Surrogate-model predictions

surrogate HSE06 predicts that Li on Al's site next to Sn on Al's site in wurtzite AlN (remark: shallow levels aren't counted) has a +2/+1 thermodynamic level below the CBM of 5.6 eV.

ML-predicted HSE06 gives a vacancy on the O sublattice with one Ta atom in place of a host Si atom as its nearest neighbour in sinoite (Si2N2O) (remark: shallow levels aren't counted) an energy of the +3/+1 transition below the conduction band bottom of 6.2 eV.

estimated HSE06 gives a complex of Cl at a N site and a Mn atom at an interstitial site in wurtzite GaN (remark: shallow levels aren't counted) a ε(+1/0) measured down from the conduction band edge of 0.33 eV.

ML-HSE06 gives the S-on-O substitution and Sr on the Ga sublattice side by side in β-Ga2O3 (remark: shallow levels aren't counted) a ε(+3/+1) measured down from the conduction band edge of 2.49 eV.

ML-estimated HSE06 predicts that beryllium in place of one germanium atom paired with magnesium on the germanium site in argutite (GeO2) (remark: shallow levels aren't counted) has a depth of the +1/0 level below the CBM of 3.6 eV.

surrogate HSE06 gives the Ti_Hf-Cu_i complex in monoclinic HfO2 (remark: shallow levels aren't counted) a -1/-2 transition level relative to the CBM (downward) of 0.41 eV.

surrogate HSE06 gives the first-neighbour pair formed by Br occupying one Te site and the Cr_i defect in zinc-blende CdTe (remark: shallow levels aren't counted) a distance of the +1/0 level below the conduction band of 0.01 eV.

ML-HSE06 predicts that a single Se atom replacing O as a nearest neighbour of one Al atom in place of a host Hf atom in HfZrO4 (Pc) (an ordered alloy) (remark: shallow levels aren't counted) has a +5/+3 level below the conduction band minimum of 4.33 eV.